Estimates, from a fitted model

Columns: ML-estimated thermal conductivity [W/m·K]; ML-estimated formation enthalpy per atom [eV per atom]; ML-estimated Debye temperature [K]
F17Lu2SbSr4 is 1.10 -3.91 319
Zn0.8232Cd0.0168Be0.04Mg0.12Se is 3.43 -0.92 270
MnOsSb is 11.4 -0.06 278
Ca0.05Sr0.95O is 5.5 -3.08 429
Cd6Mo2As6O25 is 2.00 -1.57 323
Sr4NdB3O10 is 1.42 -3.23 404
cubic Ca3Fe2O12Ru3 (Ia-3d) is 5.4 -2.08 500
monoclinic TiAg2F6 (C2/m) is 0.78 -2.48 199
Na2CdGeS4 is 1.52 -0.95 236
Al0.41Ga0.59N is 35.1 -1.11 713
Cs3Fe2Br7 is 0.59 -1.49 129
BrCd2Bi2 is 1.26 -0.29 119
Zr1.12Rh0.0294Ir0.9506Sb0.9 is 7.4 -1.02 291
Sm6Bi4S3O12 is 1.48 -2.62 281
Bi2Si2O7 is 2.25 -2.27 362
NaLiSe is 2.86 -1.35 324
BaAl2SiS6 is 1.08 -1.50 310
InGeBi3 is 4.84 -0.04 112
cubic Zr0.85Ti0.15CoSb (F-43m) is 11.4 -0.76 393
nickel(II) perchlorate is 3.00 -0.33 338
Ag3GeSb7P is 0.79 0.02 198
AgGe18C14O40 is 4.90 -1.31 288
Cs3In2Br9 is 0.444 -1.57 118
CaBeSnS4 is 1.60 -1.22 295